Estimates for ideal, clean interfaces

At the ML-r2SCAN+rVV10 level, P-6m2 MoP(0001) on Pm-3m LaSn3(111) shows a work of separation of 3.29 J/m^2.
At the ML-r2SCAN+rVV10 level, the trigonal PtSe<sub>2</sub>(0001)/cubic CoSi(111) interface shows a work of separation of 2.23 J/m^2.
According to ML-r2SCAN+rVV10, the CrB-type TaB(010)/cubic InSb(110) interface (remark: this method failed a lab check: work of separation) has a work of separation of 2.87 J/m^2.
At the ML-r2SCAN+rVV10 level, the interface between Ce(111) and CaTiO<sub>3</sub>(100) (remark: this method failed a lab check: a work of adhesion's change between two substrates) shows a work of separation of 1.99 J/m^2.
At the ML-r2SCAN+rVV10 level, the tetragonal NbP(001)/tetragonal Nb<sub>5</sub>Si<sub>3</sub>(100) interface shows a work of separation of 4.35 J/m^2.
According to ML-r2SCAN+rVV10, Cmcm ScGe(010) on Pm-3m ThTe(110) has a work of separation of 1.68 J/m^2.
According to ML-r2SCAN+rVV10, the cubic VN(100)/tetragonal SrNb<sub>4</sub>O<sub>6</sub>(001) interface has a work of separation of 2.04 J/m^2.
At the ML-r2SCAN+rVV10 level, the cubic NbO(100)/tetragonal InGaP<sub>2</sub>(100) [zincblende (110)] interface (remark: this method failed a lab check: work of separation) shows a work of separation of 2.33 J/m^2.
According to ML-r2SCAN+rVV10, I-42m Cu2HgGeS4(103) on R-3m Ba2PCl(0001) has a work of separation of 0.65 J/m^2.
At the ML-r2SCAN+rVV10 level, P63/mmc PtSb(10-10) on I4/mmm Pt2Si(112) shows a work of separation of 1.99 J/m^2.
According to ML-r2SCAN+rVV10, the anti-Ruddlesden–Popper Ca<sub>4</sub>Bi<sub>2</sub>O(001)/hexagonal MgTe(10-10) interface has a work of separation of 0.54 J/m^2.
At the ML-r2SCAN+rVV10 level, the bcc W(110)/cubic Sc<sub>3</sub>InN(110) interface shows a work of separation of 2.77 J/m^2.